Wherever a method is named below, the value is a machine-learned estimate of what it would give, not a calculation or measurement. Some random noise has been added.

In the surrogate r2SCAN description of one Hf atom in an interstitial position at the interface that Si(110) forms with ScNi2Ga (remark: an idealized interface), the segregation energy (dopant energy at the best interface site minus that inside the semiconductor) is -2.6 eV.
For an extra vanadium atom between lattice sites at the K (bcc)/Si(001) interface (remark: an idealized interface), the surrogate r2SCAN segregation energy (dopant energy at the best interface site minus that inside the semiconductor) is about -1.35 eV.
With exchange and correlation described by surrogate r2SCAN, the segregation energy per atom (most stable interface position minus a position inside the semiconductor) for an interface between Nb3Ge and Si(001) containing substitutional P on the Si site (remark: an idealized interface) is -0.8 eV.
The dopant segregation energy (best interface site relative to the semiconductor interior, negative if the interface is preferred) obtained with surrogate r2SCAN for the Ti2N (relaxed from COD 1100031)/Ge(001) interface with P substituting for Ge (remark: an idealized interface) is -1.25 eV.
The entry for Al substituting for Si located at the SiGe(110)/AuGa boundary (remark: an idealized interface) records the surrogate r2SCAN segregation energy (dopant energy at the best interface site minus that inside the semiconductor) as -0.90 eV.
The surrogate r2SCAN minimum segregation energy (interface minus semiconductor interior, at the most favourable site) for a single N interstitial at the Sc/Ge(001) interface (remark: an idealized interface) is about -3.51 eV.
